Estimates for ideal, clean interfaces

IrGe(011) on TiRu(110)
functional: ML-r2SCAN+rVV10
work of separation: 4.02 J m⁻²

LaBi(100) on LiI(100)
functional: ML-r2SCAN+rVV10
remark: this method failed a lab check: work of separation
work of separation: 0.31 J m⁻²

Nb3Te(100) on PtGe2(010)
functional: ML-r2SCAN+rVV10
work of separation: 2.95 J m⁻²

Ti5Si3(10-10) on MnIr(110)
functional: ML-r2SCAN+rVV10
work of separation: 4.62 J m⁻²

P63/mmc Zr(0001) on P21/m Ir4Si5(001)
functional: ML-r2SCAN+rVV10
work of separation: 3.95 J m⁻²

CoPt(100) on ThOS(001)
functional: ML-r2SCAN+rVV10
remark: this method failed a lab check: work of separation
work of separation: 2.04 J m⁻²

Im-3m V(100) on Pm-3m BaNbO3(100)
functional: ML-r2SCAN+rVV10
work of separation: 4.21 J m⁻²

tetragonal PbTiO3(100) on KYS2(0001)
functional: ML-r2SCAN+rVV10
work of separation: 0.49 J m⁻²